Estimates for ideal, clean interfaces

Q: What does surrogate r2SCAN+rVV10 give for a Nb$_2$Se(100)/TiRe(110) stack?
A: The separation work is 3.37 J/m2.

Q: What does surrogate r2SCAN+rVV10 give for a LaNi$_2$(100)/Ru$_4$Si$_3$(001) stack?
A: The separation work is 3.46 J/m2.

Task: estimate the surrogate r2SCAN+rVV10 result for a V(100)/TaB$_2$(10$\bar{1}$1) stack.
Answer: separation work 4.37 J/m2

Task: estimate the surrogate r2SCAN+rVV10 result for a HfTe$_2$(0001)/TiSi$_2$(001) (Cmcm) stack.
Answer: separation work 0.53 J/m2

Task: estimate the surrogate r2SCAN+rVV10 result for a ScAl$_3$(100)/Mg$_3$Sb$_2$(10$\bar{1}$1) stack (remark: this method failed a lab check: work of separation).
Answer: separation work 0.91 J/m2

Task: estimate the surrogate r2SCAN+rVV10 result for P-1 Nb2Se9(001) on I-42d CdGeAs2(100).
Answer: separation work 0.45 J/m2

Task: estimate the surrogate r2SCAN+rVV10 result for a NbRu(110)/hexagonal GaN(0001)B stack (remark: this method failed a lab check: work of separation).
Answer: separation work 3.19 J/m2

Task: estimate the surrogate r2SCAN+rVV10 result for a Ti(0001)/WB(112) stack.
Answer: separation work 5.15 J/m2

Q: What does surrogate r2SCAN+rVV10 give for Al(111) on MoC(10−10) (tungsten carbide structure) (remark: this method has passed no lab check, and failed one on pairs that react)?
A: The ideal work of separation (W$_{sep}$) is 3.37 J/m2.

Task: estimate the surrogate r2SCAN+rVV10 result for a LaPd$_3$(111)/NiSb(0001) stack.
Answer: separation work 2.81 J/m2

Task: estimate the surrogate r2SCAN+rVV10 result for a NaErS$_2$(10$\bar{1}$4)/PrOI(001) stack.
Answer: separation work 0.33 J/m2

Task: estimate the surrogate r2SCAN+rVV10 result for a CsBr(110)/Lu$_2$Sn$_2$O$_7$(110) stack.
Answer: separation work 0.48 J/m2

Q: What does surrogate r2SCAN+rVV10 give for P6222 TaGe2(10-10) on P63/mmc Cr2AlC(0001)?
A: The separation work is 4.13 J/m2.

Task: estimate the surrogate r2SCAN+rVV10 result for a VP(10$\bar{1}$0)/WB(112) stack.
Answer: separation work 2.77 J/m2

Q: What does surrogate r2SCAN+rVV10 give for a bcc W(111)/MgAl$_2$Se$_4$(0001) stack (remark: this method failed a lab check: work of separation)?
A: The separation work is 0.9 J/m2.

Task: estimate the surrogate r2SCAN+rVV10 result for P63/mmc C(0001) on F-43m BN(111)A (remark: this method failed a lab check: work of separation).
Answer: separation work 0.49 J/m2